Machine-learning estimates, not calculations

Calculations on Re (0001) deposited on rutile-type SnO2 (100) with ML-r2SCAN+rVV10 (remark: this method failed a lab check: a work of adhesion's change between two substrates) yield a work of separation of 2.92 J/m².

With ML-r2SCAN+rVV10, we obtain for cubic TaC (100) covered by orthorhombic Ta5B6 (010) a work of separation of 5.02 J/m².

With ML-r2SCAN+rVV10, we obtain for P63/mmc Ta2GaC(0001) on I-42m Cu2HgGeS4(001) (remark: this method failed a lab check: work of separation) a work of separation of 3.29 J/m².

Calculations on P6/mmm NbB2(10-11) on P42/mnm GeO2(110) with ML-r2SCAN+rVV10 (remark: this method failed a lab check: work of separation) yield a work of separation of 1.3 J/m².

Calculations on monoclinic Nb2O5 (100) covered by face-centered cubic Au (110) with ML-r2SCAN+rVV10 (remark: this method failed a lab check: work of separation) yield a work of separation of 0.8 J/m².

With ML-r2SCAN+rVV10, we obtain for rhombohedral Sb2TeSe2 (0001) covered by orthorhombic NaAlF4 (010) a work of separation of 0.22 J/m².

Calculations on F-43m ZnSe(110) on Fm-3m NiO(100) with ML-r2SCAN+rVV10 yield a work of separation of 0.57 J/m².

Calculations on cubic SnTe (100) covered by tetragonal NbTe4 (110) with ML-r2SCAN+rVV10 (remark: this method failed a lab check: work of separation) yield a work of separation of 0.31 J/m².

With ML-r2SCAN+rVV10, we obtain for Pmmn Cu3Sn(100) on F-43m BeSe(110) (remark: this method failed a lab check: work of separation) a work of separation of 0.48 J/m².

With ML-r2SCAN+rVV10, we obtain for cubic GaAs (111)A covered by hexagonal NbB2 (0001) (remark: this method failed a lab check: work of separation) a work of separation of 3.07 J/m².

Calculations on Rh (001) deposited on rock salt-type NbN (001) with ML-r2SCAN+rVV10 (remark: this method has passed no lab check, and failed one on pairs that react) yield a work of separation of 3.67 J/m².

With ML-r2SCAN+rVV10, we obtain for I4/mmm Pt2Si(100) on P63/mmc Ti2AlC(0001) a work of separation of 4.6 J/m².

With ML-r2SCAN+rVV10, we obtain for tetragonal TiAlN2 (001) [rock salt (100)] covered by D03 LaMg3 (110) a work of separation of 1.73 J/m².

With ML-r2SCAN+rVV10, we obtain for L12 ThRh3 (111) covered by B2 TmTl (111) a work of separation of 2.98 J/m².

Calculations on cubic TbHg (110) covered by B2 YbIn (111) with ML-r2SCAN+rVV10 yield a work of separation of 1.85 J/m².

Calculations on Sb (0001) deposited on rutile-type OsO2 (101) with ML-r2SCAN+rVV10 (remark: this method has passed no lab check, and failed one on pairs that react) yield a work of separation of 0.88 J/m².

Calculations on Fm-3m Rh(110) on Cmcm ZrSi2(001) with ML-r2SCAN+rVV10 yield a work of separation of 4.75 J/m².

Calculations on tetragonal SmSF (001) covered by bct In (101) with ML-r2SCAN+rVV10 (remark: this method failed a lab check: work of separation) yield a work of separation of 0.56 J/m².

With ML-r2SCAN+rVV10, we obtain for ε-ZnO2H2 (010) covered by orthorhombic PtF4 (010) a work of separation of 1.29 J/m².

Calculations on Pbcn V2C(010) on Pm-3m AuZn(111) with ML-r2SCAN+rVV10 yield a work of separation of 3.14 J/m².

With ML-r2SCAN+rVV10, we obtain for orthorhombic AlInN2 (010) [wurtzite (10-10)] covered by cubic SrPd2 (111) (remark: this method failed a lab check: work of separation) a work of separation of 2.05 J/m².

With ML-r2SCAN+rVV10, we obtain for tetragonal AuI (001) covered by cubic Ti2C (100) (remark: this method failed a lab check: work of separation) a work of separation of 1.05 J/m².

With ML-r2SCAN+rVV10, we obtain for chalcopyrite CuInTe2 (110) covered by hexagonal LaGa2 (0001) (remark: this method failed a lab check: work of separation) a work of separation of 1.82 J/m².

Calculations on Pnma Mg2SiO4(101) on I-42d MgGeP2(001) with ML-r2SCAN+rVV10 yield a work of separation of 1.39 J/m².